Predictions of a model fitted to DFT for possibly hypothetical materials (not calculations):

Task: estimate the ML-DFT (r2SCAN) result for Pt$_{8}$Rh$_{4}$Sm (Imma, No. 74).
Answer: bulk modulus B 222 GPa

Task: estimate the ML-DFT (r2SCAN) result for AlF$_{6}$In (P312, No. 149).
Answer: shear modulus G 46.3 GPa

Q: What does ML-r2SCAN with HSE06 band edges give for C on N's site in Cd2Ge2NP3 (C2) (in the growth that favours it most) (remark: further charges may be stable)?
A: The E$_{form}$ (E$_{F}$ at midgap) is 2.22 eV.

Task: estimate the ML-HSE06 + spin-orbit coupling result for the AlP$_{0.4375}$As$_{0.5625}$/AlP$_{0.875}$As$_{0.125}$ interface, (001) orientation, at the in-plane lattice constant of GaAs (remark: this method failed a lab check).
Answer: VBO (AlAs$_{0.5625}$P$_{0.4375}$ − AlAs$_{0.125}$P$_{0.875}$) 0.14 eV

Task: estimate the ML-DFT (r2SCAN) result for Ag$_{15}$In$_{3}$Pt$_{12}$Rh$_{3}$Zr (P3m1, No. 156).
Answer: plasma frequency 4.00 eV

Q: What does ML-r2SCAN+rVV10 give for amorphous Sr72Hf28 oxide (remark: a learned potential made the glass)?
A: The elastic modulus is 66 GPa.

Task: estimate the ML-r2SCAN+rVV10 result for a hexagonal Si$_{3}$N$_{4}$(11-20)/LiF(100) stack (remark: this method failed a lab check).
Answer: work of separation (WoS) 1.25 J/m2

Q: What does ML-hybrid DFT (HSE06) give for the Ca$_{3}$S$_{6}$ScY(10-11) surface (R-3c, No. 167) (from the bulk band edges)?
A: The VBM depth below vacuum is 6.06 eV.